InHgLiS3(1 1 2) surface (Cm) / ML-r²SCAN / surface energy 0.4 J/m²
Y3ScO6 (Ia-3), Cl on O's site / ML-HSE (remark: further charges may be stable) / transition level above valence band (+1/0) 4.7 eV
RhSb on gallium antimonide (110) / ML-r²SCAN / interface energy 0.5 J/m²
tetracalcium trialuminate (100) with an indium antimonide (100) overlayer, fit 2 / ML-r2SCAN+rVV10 (remark: this method failed a lab check) / work of separation 0.7 J/m²
GdBa2SrN3 (P2_1/c) / ML-r²SCAN (remark: without LO-TO splitting) / top optical phonon 525 cm⁻¹
gold (111)/monolayer palladium disulfide / ML-r2SCAN+rVV10 / unrelaxed work of separation 0.7 J/m²
Co4Mn2GeAs(0 1 0) surface (Pccm) / an ML model of the study of adsorption in HSE06 (starting from r2SCAN+rVV10's structures) / adsorption energy of H by HSE06 -0.9 eV
amorphous As72La28 oxide / ML-HSE (remark: a learned potential made the glass) / predicted gap with tail states 4.7 eV
Sc3ZrPt4 (I4/mmm), neutral Sc vacancy, Sc-rich / ML-r²SCAN / defect formation energy 2.3 eV
junction between In0.1875Al0.8125As0.125P0.875 and AlP0.1875As0.8125 (substrate: GaAs(001)) / ML-HSE06 + spin-orbit coupling (remark: this method failed a lab check) / electron barrier from the first layer into the second 0.1 eV
Hf5Bi3 (P63/mcm), (10-12) surface / ML-r2SCAN+rVV10 / surface energy 1.1 J/m²
Hf (P6_3/mmc), single ruthenium impurity atom / ML-r²SCAN / heat of solution from its element 0.5 eV
NiP3 on InP(110) / ML-r²SCAN / interface energy 0.9 J/m²
HgCd3Be3SrSe8 (P-1), selenium-on-cadmium antisite (Se_Cd) / ML-r2SCAN+rVV10 with HSE06 band edges (remark: further charges may be stable) / transition level above valence band (+1/0) 0.5 eV
Nb3Ni on amorphous Al2O3 / ML-r²SCAN (remark: a learned potential made the glass) / unrelaxed work of separation 2.6 J/m²
a-Sb21Se67S12 / ML-r2SCAN+D3 (remark: a learned potential made the glass) / formation energy 0.0 eV/atom